* Zr3OFe3 [R-3, rhombohedral], (10-11) surface plane: ML-DFT (r2SCAN) fluorine adsorption energy calculated with the r²SCAN functional -2.78 eV
* In0.75Ga0.25As0.875P0.125/Al0.75Ga0.25As0.25Sb0.75 on GaAs(001): ML-HSE06 + spin-orbit coupling (remark: this method failed a lab check) conduction band lineup (Al0.75Ga0.25As0.25Sb0.75 measured from In0.75Ga0.25As0.875P0.125) 0.57 eV
* Zn6In2AlAs3Se6 [Imm2, orthorhombic]: ML-DFT (r2SCAN) estimated energy gap 1.17 eV
* Cs2AgVO4 [Cmc21, orthorhombic], (110) surface plane, from the bulk band edges: ML-DFT (r2SCAN) ionization potential 4.10 eV
* Mg2SeS [P63/mmc, hexagonal]: ML-DFT (r2SCAN) E_f -1.55 eV/atom
* LaOCl (001)/AlSb (100) interface: ML-r2SCAN+rVV10 (remark: this method failed a lab check) work of separation per unit area 0.38 J m⁻²
* amorphous As25Ge12Te47Se16: ML-r2SCAN+D3 (remark: a learned potential made the glass) energy of formation per atom 0.06 eV/atom
* BaPdSi [P213, cubic]: ML-DFT (r2SCAN) plasma energy 2.22 eV
* NaNiCl4 [P-1, triclinic]: ML-r2SCAN+U+rVV10 electron band mass 4.9 m_e
* TlCaTiNbO6 [R3, rhombohedral], (0001) surface plane, from the bulk band edges: ML-hybrid DFT (HSE06) ionization potential 5.54 eV
* Sc3CdC [Pm-3m, cubic], (211) surface plane: ML-DFT (r2SCAN) work function Φ 2.98 eV
* Fe3Ir2RuBr6Cl12 [Pmm2, orthorhombic]: ML-r2SCAN+U+rVV10 electron band mass 13.7 m_e
* KNiP4O12 [C2/m, monoclinic]: ML-hybrid DFT (HSE06) electronic part of the relative permittivity (ε_el) 2.67
* Ba3BiO5 [C2, monoclinic]: ML-r2SCAN+rVV10 electron band mass 1.01 m_e
* CoNiS4 bilayer: ML-r2SCAN+rVV10 (remark: this method failed a lab check) separation energy per unit area 0.791 J m⁻²
* Mo4W3 [Cm]: ML-DFT (r2SCAN) bulk modulus B_0 295 GPa
* MgGe2N3 [Pna21, orthorhombic], N self-interstitial (N_i): ML-r2SCAN with HSE06 band edges (remark: further charges may be stable) E(0/+) - E_VBM 1.25 eV
* Nb5Mo [C2/m, monoclinic], (110) surface plane: ML-DFT (r2SCAN) work function Φ 3.81 eV
* SrTiN2 [Pmmn, orthorhombic], (001) surface plane, from the bulk band edges: ML-DFT (r2SCAN) ionization potential 2.63 eV
* Ge–amorphous GaO1.29N0.14 interface: ML-r2SCAN with hybrid band edges (remark: a learned potential made the glass; this method failed a lab check) ΔE_c (barrier for electrons) 0.25 eV
* CaTa2Sb2O9 [R32, rhombohedral]: ML-DFT (r2SCAN) modulus of rigidity 27.3 GPa
* FeO(OH)·H2O [Cmc21]: ML-r2SCAN+U and HSE06 electronic part of the relative permittivity (ε_el) 3.39
* Ti4Rh7Ge6 [Im-3m]: ML-DFT (r2SCAN) bulk modulus B_0 193 GPa
* TbHf3Si4Ir3Pd [Pm, monoclinic], Ir–Si exchange defect, charge: 0: ML-DFT (r2SCAN) defect formation energy E_form of a closely spaced antisite pair 2.05 eV